Estimates, from a fitted model

Columns: ML-estimated bulk modulus B [GPa]; ML-estimated average volume per atom [Å³]; ML-estimated total thermal conductivity [W/(m K)]; ML-estimated formation enthalpy [eV/atom]; ML-estimated Vickers hardness [HV]
Bi1.96B0.04Se3, 40.6 28.2 0.80 -0.29 120
MgH2SeO5, 47.9 10.55 2.73 -1.51 350
TiB1.6745S0.2955, 210 9.57 41.1 -1.10 2100
CrI3O9 (P63, #173), 41.8 14.58 1.68 -0.67 330
Ga2Fe3Si3O12, 175 9.87 3.77 -2.43 1300
Ag0.78Ge0.22, 95 16.95 38.9 0.03 280
La3As5O12, 64 15.53 2.26 -2.39 420
Ho0.6Tm0.4, 43.0 30.7 9.6 -0.08 57
PSi2, 56 19.50 33.1 -0.18 800
Ca3Nb2S8, 53 22.4 1.35 -1.63 270
Ca3Al2C6O18, 87 10.89 2.93 -2.37 460
SmGa0.9Fe0.1O3, 192 11.50 3.98 -3.01 1100
Mn6Be22Hg15Ru, 104 13.37 14.8 0.00 480
Ni0.95Pd0.05, 186 11.13 148 -0.02 130
Ti0.85V0.15 (Im-3m, #229), 101 17.06 14.3 0.03 220
Sn2Au2S, 70 22.2 16.8 -0.23 170
Lu3Si2BO10, 165 11.37 3.04 -3.51 1100
SbTe (P21/c, #14), 36.5 31.8 1.02 -0.12 78
Cu6Se5, 67 18.67 4.30 -0.19 100
RuH12Br2SO2N4 (Pnma, #62), 16.1 11.20 1.28 -0.43 80
EuCl1.8I0.2, 39.3 26.5 0.94 -2.71 110
Re3O7F7, 15.4 15.11 1.59 -1.90 190
PbIrCl6, 19.3 25.6 0.94 -0.83 120
Eu2C2S7, 33.0 22.2 1.91 -0.93 210